Estimates, from a fitted model

The ML-estimated C11 of Cu2GaMn is 110 GPa at ambient temperature.

Bear in mind that Zn3Se2S has an ML-estimated stiffness coefficient C11 of 90 GPa.

Lab notebook, p. 12: Mg2C, ML-estimated elastic constant C11 = 375 GPa